Surrogate-model predictions for possibly hypothetical materials (not simulated directly)

[ML-r2SCAN+U] CoF5Rb2(101) surface [Pmmm], from the bulk band edges: ionisation energy = 6.70 eV
[ML-r²SCAN] Ra4CaGd2AmO12 [Imm2]: formation energy per atom = -2.93 eV per atom
[ML-r2SCAN+U] CuNi(SO4)2 [P21/c]: modulus of elasticity in shear = 45.7 GPa
[ML-r2SCAN+rVV10] Ge4Mg3Se23Tb6Y5(001) surface [Pmma]: WF = 4.96 eV
[ML-r2SCAN+rVV10] B2(SO4)3·5H2O [P-1]: modulus of elasticity in shear = 14.2 GPa
[ML-r²SCAN] In3Se4 [Fd-3m], neutral In monovacancy, In-rich: ΔE_f = -0.54 eV
[ML-r2SCAN+rVV10] melt-quenched amorphous Al0.54Nb0.46Ox (remark: a learned potential made the glass): E-modulus = 107 GPa
[ML-r²SCAN] Cu3MgNb6O24Ta2 [Imm2]: electron effective mass m* = 5.2 m₀
[ML-r2SCAN with HSE06 band edges] BaF8HfIn2 [P2/m], Ba monovacancy (remark: further charges may be stable): (0/+) thermodynamic transition level above the valence band edge = 0.51 eV
[ML-r2SCAN+rVV10] K2Sr3Br6Cl2 [R-3m]: hole effective mass = 3.4 m₀
[ML-HSE06+SOC] ZnTe–GaSb0.375As0.625 heterointerface grown on AlAs0.9375Sb0.0625(001) (remark: this method failed a lab check): conduction band step from ZnTe to GaAs0.625Sb0.375 = -0.65 eV
[ML-r2SCAN+rVV10 with HSE06 band edges] W(110) coating on In2O3(110) (bixbyite structure): Schottky barrier to the conduction band = -0.57 eV
[ML-r2SCAN with hybrid band edges] a-Si0.8Sc0.2O1.63N0.18/InAs (remark: a learned potential made the glass; this method failed a lab check): conduction band offset (barrier for electrons) = 4.59 eV
[ML-DD-RSH-CAM] praseodymium orthophosphate [I41/amd], O monovacancy (remark: further charges may be stable; 4f levels left out): (0/+) thermodynamic transition level above the valence band edge = 4.06 eV
[ML-r²SCAN] Cd3Hf/a-Al2O3 interface (remark: a learned potential made the glass): ideal work of separation with unrelaxed surfaces = 0.89 J m-2
[ML-r²SCAN] Hf2Lu4O11Sn [P3m1]: isotropic average of the lattice thermal conductivity tensor at room temperature without isotopic disorder (phonon Boltzmann equation, r2SCAN meta-GGA) = 2.78 W m⁻¹ K⁻¹
[an ML model of a learned potential] melt-quenched amorphous scandium gallium aluminum lanthanum oxynitride (Sc0.39Ga0.37Al0.14La0.1O0.896N0.403): specific mass = 4.33 g/cc
[ML-r²SCAN] Ba2F34Mg11Sb2Tl2 [P-1]: r2SCAN electronic dielectric constant = 2.36
[ML-r²SCAN] cobalt metal [P63/mmc], dilute Cu dopant: enthalpy of dissolution of the solute from its elemental form = 0.42 eV
[ML-LDA] Au10Cu5Hf6In4(010) surface [Cmm2]: WF = 4.68 eV
[ML-r²SCAN] B6GeN12Si2Zn3(012) surface [P-1]: γ_surf = 1.81 J m-2
[ML-r2SCAN+rVV10] Fm-3m SrF2(110) on Fm-3m NaBr(100) (remark: this method failed a lab check): work of separation = 0.39 J m-2
[ML-r²SCAN] BaSr2InSn [Imm2]: plasma frequency ω_p = 1.99 eV
[ML-r2SCAN with HSE06 band edges] Dy2S4Zn [Pnma], substitutional Ta impurity at the Dy site (remark: further charges may be stable; 4f levels left out): (−/0) thermodynamic transition level above the valence band edge = 3.21 eV
[ML-r2SCAN+U] Co3Fe7GeO16Zn [Cm]: modulus of elasticity in shear = 68 GPa
[ML-r2SCAN+D3] melt-quenched amorphous Te0.49Sb0.15Ge0.14Se0.12Si0.1 (remark: a learned potential made the glass): E_form = -0.02 eV per atom
[ML-r²SCAN] BaGeTe2 [Pm]: electronic dielectric constant = 10.2
[ML-r2SCAN+rVV10] Al6Ca3Co5Fe11Ni9 [Cmmm]: modulus of elasticity in shear = 67 GPa
[ML-r²SCAN] Be3Eu2H14Th [Pnma]: hole effective mass = 18.9 m₀
[ML-r²SCAN] FePtSi4(0001) surface [P6422]: γ_surf = 1.43 J m-2
[ML-r²SCAN] Cu4Te4Ti [Imma] (remark: without LO-TO splitting): top zone-centre optical mode = 287 cm⁻¹
[ML-r2SCAN+rVV10] melt-quenched amorphous Se0.67Ga0.23Ge0.1 (remark: a learned potential made the glass): E_form = -0.38 eV per atom